1. cubic silicon (111)/trigonal neodymium oxyselenide (0001): ML-r2SCAN+rVV10 with HSE06 band edges (remark: 4f levels left out) VBM of Si relative to Nd2O2Se 1.44 eV
2. R-3m RbHoS2(10-14) on P-43m Cu3NbS4(100): ML-r2SCAN+rVV10 with HSE06 band edges (remark: 4f levels left out) VBM of RbHoS2 relative to Cu3NbS4 0.31 eV
3. tetragonal digallium pentatelluride (101)/hexagonal molybdenum disulfide (0001): ML-r2SCAN+rVV10 with HSE06 band edges VBM of Ga2Te5 relative to MoS2 0.18 eV
4. hexagonal lanthanum bromide (10-10)/tetragonal Zr3GeO8 (001): ML-r2SCAN+rVV10 with HSE06 band edges VBM of LaBr3 relative to Zr3GeO8 1.16 eV
5. orthorhombic Gd3NbO7 (100)/tetragonal lanthanum copper oxysulfide (101): ML-r2SCAN+rVV10 with HSE06 band edges (remark: 4f levels left out) VBM of Gd3NbO7 relative to LaCuOS -2.36 eV
6. tetragonal zirconium silicate (110)/tetragonal silver aluminum selenide (110): ML-r2SCAN+rVV10 with HSE06 band edges VBM of ZrSiO4 relative to AgAlSe2 -3.45 eV
7. cubic potassium chloride (110)/monoclinic antimony selenide (010): ML-r2SCAN+rVV10 with HSE06 band edges VBM of KCl relative to Sb2Se3 -2.01 eV
8. cubic magnesium selenide (100)/hexagonal tungsten disulfide (0001): ML-r2SCAN+rVV10 with HSE06 band edges VBM of MgSe relative to WS2 -0.06 eV